compound & functional & remark & interfacial work of adhesion (bounded above by 2γ of the metal) [J/m^2] \\
\hline
Pd (001) on top of TiAl-ended Ti$_{3}$AlC (001) & ML-r2SCAN+rVV10 & this method failed a lab check & 4.2 \\
Al$_{3}$Sc (111) on top of polar orthorhombic hafnia-type HfO$_{2}$ (210) & ML-r2SCAN+rVV10 & this method failed a lab check & 1.3 \\
Al (111) on top of Ti-ended PbTiO$_{3}$ (100) & ML-r2SCAN+rVV10 & this method failed a lab check & 1.3 \\
Rh(111) on SiC(11−20) (4H structure) & ML-r2SCAN+rVV10 & this method failed a lab check & 3.6 \\
Co(0001) on BiOCl(001) (matlockite structure) & ML-r2SCAN+rVV10 & this method failed a lab check & 0.5 \\
Na (110) on top of brookite-type TiO$_{2}$ (110) & ML-r2SCAN+rVV10 & this method failed a lab check & 0.6 \\
Na(110) on C-ended W2C(110) (ζ-Fe2N structure) & ML-r2SCAN+rVV10 & this method failed a lab check & 0.5 \\
Ba (110) on top of ZrN (001) & ML-r2SCAN+rVV10 & this method failed a lab check & 0.8 \\
CuAu (101) on top of YTaO$_{4}$ (010) & ML-r2SCAN+rVV10 & this method failed a lab check & 0.6 \\
Na (110) on top of Y$_{2}$SiO$_{5}$ (001) & ML-r2SCAN+rVV10 & this method failed a lab check & 0.5 \\
Pd (111) on top of NiSi (210) & ML-r2SCAN+rVV10 & this method failed a lab check & 3.8 \\
Sb (0001) on top of HfSiO$_{4}$ (100) & ML-r2SCAN+rVV10 & this method failed a lab check & 0.34 \\
Ca(001) on LaScO3(100) (orthorhombic perovskite structure) & ML-r2SCAN+rVV10 & this method failed a lab check & 1.1 \\
Ti (0001) on top of LiGaO$_{2}$ (100) & ML-r2SCAN+rVV10 & this method failed a lab check & 3.4 \\
Na (110) on top of BaO-ended BaZrO$_{3}$ (001) & ML-r2SCAN+rVV10 & this method failed a lab check & 0.45 \\
CuZn (110) on top of Al$_{2}$SiO$_{5}$ (001) & ML-r2SCAN+rVV10 & this method failed a lab check & 0.8 \\
In (101) on top of MgWO$_{4}$ (−111) & ML-r2SCAN+rVV10 & this method failed a lab check & 0.42 \\
CuZn (110) on top of MoSi-ended Mo$_{5}$Si$_{3}$ (110) & ML-r2SCAN+rVV10 & this method failed a lab check & 3.2 \\
Mo(110) on B-ended HfB2(0001) (aluminium diboride structure) & ML-r2SCAN+rVV10 & this method failed a lab check & 6 \\
Sn (100) on top of Mo$_{2}$C (101) & ML-r2SCAN+rVV10 & this method failed a lab check & 1.2 \\
Ni (111) on top of BaWO$_{4}$ (001) & ML-r2SCAN+rVV10 & this method failed a lab check & 0.8 \\
Cu(111) on TiSi2(001) (C49 structure) & ML-r2SCAN+rVV10 & this method failed a lab check & 3.0 \\
Sc (0001) on top of MoN (0001) & ML-r2SCAN+rVV10 & this method failed a lab check & 3.0 \\
Pd (001) on top of B-ended ZrB$_{2}$ (0001) & ML-r2SCAN+rVV10 & this method failed a lab check & 4.3 \\
Ir (111) on top of CaF$_{2}$ (110) & ML-r2SCAN+rVV10 & this method failed a lab check & 0.6 \\
Nb (110) on top of MoB (112) & ML-r2SCAN+rVV10 & this method failed a lab check & 4.8 \\
Bi (0001) on top of BaO (110) & ML-r2SCAN+rVV10 & this method failed a lab check & 0.6 \\
CuPd (110) on top of C49-type TiSi$_{2}$ (001) & ML-r2SCAN+rVV10 & this method failed a lab check & 3.6 \\
Cu3Au(111) on HfO2(111) (baddeleyite structure) & ML-r2SCAN+rVV10 & this method failed a lab check & 0.9 \\
Cu3Au(111) on Hf-ended SrHfO3(010) (orthorhombic perovskite structure) & ML-r2SCAN+rVV10 & this method failed a lab check & 1.1 \\
Cu (111) on top of NaTaO$_{3}$ (120) & ML-r2SCAN+rVV10 & this method failed a lab check & 0.7 \\
TiAl (101) on top of Sn-ended CaSnO$_{3}$ (010) & ML-r2SCAN+rVV10 & this method failed a lab check & 3.1 \\